Rough figures, taken from calculations and perturbed at random

HfO2 in P21/c, C migration by the interstitial mechanism, monoclinic, charge +4 by approximate r2SCAN -> migration energy (Em) parallel to [0 0 1] 0.66 eV
sapphire (Al2O3), Ga_Al–Zn_Al by approximate HSE06 -> (-/0) charge transition level above the VBM 1.37 eV